Surrogate-model predictions

Task: estimate the ML-estimated HSE06 result for the Cl_O-Fe_i pair in β-Ga2O3.
Answer: binding energy (positive if they attract) (Cl_O(+1) + Fe_i(0) → Cl_O–Fe_i(+1)) 0.02 eV